{"formula": "amorphous Si57P28Ca15 oxide", "xc": "ML-r2SCAN+rVV10", "remark": "a learned potential made the glass", "elastic modulus [GPa]": 57}
{"formula": "interface of In₀.₇₅Ga₀.₂₅As₀.₆₈₇₅P₀.₃₁₂₅ with InGaAs (In fraction 0.6875), pseudomorphic on MgSe(110)", "xc": "ML-HSE06+SOC", "remark": "this method failed a lab check", "CBO (In₀.₆₈₇₅Ga₀.₃₁₂₅As − In₀.₇₅Ga₀.₂₅As₀.₆₈₇₅P₀.₃₁₂₅) [eV]": -0.11}
{"formula": "Na(110) on Al-ended Nb2AlC(0001) (211 MAX structure)", "xc": "ML-r2SCAN+rVV10", "remark": "this method failed a lab check", "interfacial cleavage energy [J m⁻²]": 1.17}
{"formula": "BaZrF6", "sg": "Cmme", "case": "(110) surface, from the bulk band edges", "xc": "ML-r²SCAN", "valence band maximum below the vacuum level [eV]": 9.04}